# A fitted model's guesses

| Compound | Space group | System | Method | Remark | Result |
|---|---|---|---|---|---|
| Ti8CaGa2 | C2/m | - | ML-r2SCAN meta-GGA | - | estimated band gap 0.00 eV |
| interface of InAs with ZnCdSe (Zn content 31.25%) grown on GaSb(001) | - | - | ML-HSE06 with spin–orbit coupling | this method failed a lab check | CBM of Zn0.3125Cd0.6875Se relative to InAs 0.44 eV |
| (100)-oriented AuSr4BiTe3 surface | Pmmn | - | ML-r2SCAN+rVV10 | - | ionization potential (IP) 3.85 eV |
| Ta4Ga2C | Pbam | (011) surface | ML-r2SCAN meta-GGA | - | work function 4.00 eV |
| K0.5Ag0.5NbO3/K0.5Na0.5NbO3 on KTaO3(001) | - | - | an ML model of a dielectric-dependent hybrid with spin–orbit coupling | this method failed a lab check | VBM of K0.5Ag0.5NbO3 relative to K0.5Na0.5NbO3 0.24 eV |
| Hf15Zr3Ti2Bi20 | I-4m2 | - | ML-r2SCAN+rVV10 | without LO-TO splitting | highest phonon wavenumber at q = 0 (without LO–TO splitting) 211 1/cm |
| Cd0.5Mg0.5S0.6875Te0.3125/GaSb on InP(110) | - | - | ML-HSE06 with spin–orbit coupling | this method failed a lab check | VBM of Cd0.5Mg0.5S0.6875Te0.3125 relative to GaSb -1.74 eV |
| (01-1)-oriented C13H17BO3 surface | P-1 | from the bulk band edges | ML-r2SCAN+rVV10 | - | ionization potential (IP) 5.36 eV |